Machine-learning estimates, not calculations

Compound & Method & Remark & Work of separation W_sep [J/m^2] \\
\hline
Cs₂SnCl₆(111) [Fm3̄m] with an Ir(111) [Fm3̄m] overlayer & surrogate r2SCAN+rVV10 & this method failed a lab check: work of separation & 0.68 \\
K₂S(111) [Fm3̄m] with a Cu₃Au(110) [Pm3̄m] overlayer & surrogate r2SCAN+rVV10 & this method failed a lab check: work of separation & 0.73 \\
BaF₂(110) [Fm3̄m] with a Cu₂GeS₃(010) [Cc] overlayer & surrogate r2SCAN+rVV10 & - & 0.32 \\
Pnma ZrGe(010) on I41/amd WB(112) & surrogate r2SCAN+rVV10 & - & 3.19 \\
Ga₂O₃(011̄2) [R3̄c] with a MgPdF₆(011̄2) [R3̄] overlayer & surrogate r2SCAN+rVV10 & - & 0.79 \\
R-3m Ba3Nb2O8(01-12) on Pnnm RuP2(001) & surrogate r2SCAN+rVV10 & - & 0.97 \\
VFeSb(100) [F4̄3m] with a Cu₂GeTe₃(010) [Imm2] overlayer & surrogate r2SCAN+rVV10 & this method failed a lab check: work of separation & 1.33 \\
RbErS₂(101̄4) [R3̄m] with a PbI₂(0001) [P6₃mc] overlayer & surrogate r2SCAN+rVV10 & - & 0.24 \\
YSi₂(001) [I4₁/amd] with a MnAs(101̄0) [P6₃/mmc] overlayer & surrogate r2SCAN+rVV10 & - & 1.56 \\
Ba₂ZrO₄(001) [I4/mmm] with a TaB(010) [Cmcm] overlayer & surrogate r2SCAN+rVV10 & this method failed a lab check: work of separation & 1.26 \\
LaMg(110) [Pm3̄m] with a Tm(101̄0) [P6₃/mmc] overlayer & surrogate r2SCAN+rVV10 & - & 1.83 \\
P4/mmm BaNb4O6(100) on I4/mmm TiAl3(001) & surrogate r2SCAN+rVV10 & - & 2.96 \\
Pt(111) [Fm3̄m] with a Pd₂Si(0001) [P6̄2m] overlayer & surrogate r2SCAN+rVV10 & - & 3.69 \\
ZrSi₂(021) [Cmcm] with a Co₂MnGe(110) [Fm3̄m] overlayer & surrogate r2SCAN+rVV10 & - & 3.39 \\
Cu₃TaSe₄(110) [P4̄3m] with an InSb(110) [F4̄3m] overlayer & surrogate r2SCAN+rVV10 & - & 0.55 \\
Fm-3m Rh(100) on Fd-3m MgIn2S4(100) & surrogate r2SCAN+rVV10 & this method failed a lab check: work of separation & 2.44 \\
MoN(101̄1)/Ta(110) interface & surrogate r2SCAN+rVV10 & this method has passed no lab check, and failed one on pairs that react & 4.62 \\
Ba₄Ta₂O₉(0001) [P6₃/m] with a Ba₃Nb₂O₈(0001) [R3̄m] overlayer & surrogate r2SCAN+rVV10 & - & 1.18 \\
Cs₂PtC₂(101̄0) [P3̄m1] with a TmOI(001) [P4/nmm] overlayer & surrogate r2SCAN+rVV10 & - & 0.32 \\
Ca₂SnO₄(010) [Pbam] with a BaNiO₃(101̄0) [P6₃/mmc] overlayer & surrogate r2SCAN+rVV10 & - & 1.68 \\
Hf₃AlN(010) [Cmcm] with a MoSi₂(101) [I4/mmm] overlayer & surrogate r2SCAN+rVV10 & - & 4.83 \\
NbAu₂(112̄0) [P6/mmm] with a Mo(110) [Im3̄m] overlayer & surrogate r2SCAN+rVV10 & - & 4.98 \\
P6/mmm ZrB2(10-11) on P63/mmc Zr2InN(10-10) & surrogate r2SCAN+rVV10 & - & 1.82 \\
La₂Zr₂O₇(110) [Fd3̄m] with a K(110) [Im3̄m] overlayer & surrogate r2SCAN+rVV10 & this method failed a lab check: work of separation & 0.34 \\